Surrogate-model predictions

surrogate r2SCAN+rVV10 predicts that ZrSe2 (0001) [P-3m1] with an YH2 (111) [Fm-3m] overlayer (remark: this method failed a lab check: work of separation) has a W_sep of 1.69 J m-2.

surrogate r2SCAN+rVV10 predicts that R-3 CaSnF6(01-12) on Pnma SrSnO3(001) has a W_sep of 1.2 J m-2.

surrogate r2SCAN+rVV10 predicts that Pm-3m YbHg(110) on Pnma YFeO3(100) (remark: this method failed a lab check: work of separation) has a W_sep of 2.06 J m-2.

surrogate r2SCAN+rVV10 gives ZnSb (100) [Pbca] with a NbRh3 (110) [Pm-3m] overlayer (remark: this method failed a lab check: work of separation) a W_sep of 3 J m-2.

surrogate r2SCAN+rVV10 predicts that RbCl (110) [Fm-3m] with a Nb (110) [Im-3m] overlayer (remark: this method failed a lab check: work of separation) has a W_sep of 0.46 J m-2.

surrogate r2SCAN+rVV10 gives GaSb (110) [F-43m] with a LaCuO3 (11-20) [R-3c] overlayer (remark: this method failed a lab check: work of separation) a W_sep of 1.58 J m-2.

surrogate r2SCAN+rVV10 predicts that CoSn2 (100) [I4/mcm] with a TaB2 (0001) [P6/mmm] overlayer has a W_sep of 2.95 J m-2.

surrogate r2SCAN+rVV10 gives V2B3 (010) [Cmcm] with a WP2 (010) [Cmc21] overlayer a W_sep of 3.36 J m-2.

surrogate r2SCAN+rVV10 gives TmIn3 (100) [Pm-3m] with a NbPd3 (001) [I4/mmm] overlayer a W_sep of 3.41 J m-2.

surrogate r2SCAN+rVV10 predicts that BaZrO3 (100) [Pm-3m] with a TaB2 (10-11) [P6/mmm] overlayer (remark: this method failed a lab check: work of separation) has a W_sep of 1.43 J m-2.

surrogate r2SCAN+rVV10 predicts that Bi2TeO6 (110) [Cmce] with a CaCd2As2 (10-11) [P-3m1] overlayer has a W_sep of 1.12 J m-2.

surrogate r2SCAN+rVV10 predicts that RbErO2 (10-14) [R-3m] with a Hf (10-11) [P63/mmc] overlayer (remark: this method failed a lab check: work of separation) has a W_sep of 1.46 J m-2.

surrogate r2SCAN+rVV10 predicts that Cmcm YGe(001) on Fm-3m Pt(111) has a W_sep of 3.65 J m-2.

surrogate r2SCAN+rVV10 predicts that Nb4O5 (100) [P42/nmc] with a NbIr (101) [P4/mmm] overlayer has a W_sep of 4.17 J m-2.

surrogate r2SCAN+rVV10 predicts that Ni3Sn4 (20-1) [C2/m] with a TiH2 (101) [I4/mmm] overlayer has a W_sep of 1.7 J m-2.

surrogate r2SCAN+rVV10 predicts that CaF2 (111) [Fm-3m] with a ScAl3C3 (0001) [P63/mmc] overlayer has a W_sep of 1.07 J m-2.

surrogate r2SCAN+rVV10 predicts that ScPtSb (110) [F-43m] with a GaP (110) [F-43m] overlayer has a W_sep of 1.33 J m-2.

surrogate r2SCAN+rVV10 predicts that Gd2BiO2 (101) [I4/mmm] with a MoC (10-10) [P-6m2] overlayer has a W_sep of 1.86 J m-2.

surrogate r2SCAN+rVV10 predicts that Nb3Se4 (10-10) [P63/m] with a Ta3B2 (100) [P4/mbm] overlayer has a W_sep of 2.06 J m-2.

surrogate r2SCAN+rVV10 predicts that Pm-3m TbMg(110) on Pnma Ni3B(011) has a W_sep of 3.67 J m-2.

surrogate r2SCAN+rVV10 predicts that Re (0001)/TaN-terminated Ta2N (10−11) (remark: this method has passed no lab check, and failed one on pairs that react) has a W_sep of 3.67 J m-2.

surrogate r2SCAN+rVV10 predicts that AuSn (10-10) [P63/mmc] with a Bi3Se4 (0001) [R-3m] overlayer has a W_sep of 0.48 J m-2.

surrogate r2SCAN+rVV10 gives Ia-3 Y2O3(110) on F-43m GaP(110) a W_sep of 1.45 J m-2.

surrogate r2SCAN+rVV10 predicts that Al (100) [Fm-3m] with a Pd (100) [Fm-3m] overlayer has a W_sep of 5.56 J m-2.